Estimates, from a fitted model

# ML-estimated band gap [eV]; ML-estimated thermal conductivity [W/(m K)]
KCl0.16Br0.84 | 7.14 2.7
Ba$_{3}$Ta$_{2}$Cd$_{0.99}$Zn$_{0.01}$O$_{9}$ | 4.26 2.2
Ga0.62Si0.15Ag0.635Ge0.225S2 [I-42d] | 2.89 0.59
CuKSnTe$_{3}$ | 0.56 0.67
Al$_{0.87}$In$_{0.13}$N [P6$_{3}$mc] | 4.70 17
BrIPt | 1.77 1.9
CsHf$_{0.43}$W$_{1.57}$O$_{6}$ | 3.53 1.5
Sr2Ca2Sb2O | 1.36 1.3
Mg$_{0.39}$S$_{0.7}$Al$_{0.3}$P$_{0.61}$ | 2.30 2.4
Cs$_{0.2}$K$_{0.8}$MgCl$_{3}$ | 7.83 1.1
Al2Cu6Te9Pb | 0.58 1.6
Ba$_{4}$Zr$_{0.99}$Ti$_{0.01}$Ru$_{3}$O$_{12}$ | 0.54 1.3
P$_{4}$S$_{16}$Sc$_{2}$Sr$_{3}$ [Pbcn] | 2.75 1.1
Rb$_{0.1}$Cs$_{1.9}$NaAlI$_{6}$ | 3.80 0.33
CuKLa$_{2}$Se$_{4}$ | 1.83 1.2
Cs$_{3}$Ho$_{3}$K$_{2}$SSe$_{6}$ | 2.55 0.9
C$_{2}$Cu$_{3}$O$_{6}$S$_{2}$Sr$_{2}$ | 2.63 1.4
In$_{0.05}$TeSn$_{0.95}$ | 0.25 2.6
Li$_{0.2}$CdP$_{1.96}$Ge$_{0.04}$ | 1.60 2.2
Ru$_{0.5}$Co$_{0.5}$I$_{3}$ | 1.52 1.0
Li$_{0.5}$Na$_{0.5}$CaAlF$_{6}$ [P$\bar{3}$1c] | 12.02 3.0
Ca$_{0.01}$Eu$_{0.99}$LuCuSe$_{3}$ | 1.80 1.3
OSSn | 2.41 6.6
CaO$_{2}$PTa [I4/mcm] | 1.36 3.5